These calculated values have been blurred a little, so none is exact

Within approximate HSE06, a pair made of a S-on-O substitution and a C-on-O substitution in monoclinic hafnium(IV) oxide [P21/c, no. 14] (remark: a level of C_O–S_O may be missing) is found to have a (+/0) thermodynamic transition level above the valence band edge of 3.02 eV.
Within approximate HSE06, a pair made of a Sr-on-La substitution and a Hf-on-La substitution in hexagonal lanthanum sesquioxide is found to have a (-/2-) thermodynamic transition level above the valence band edge of 4.93 eV.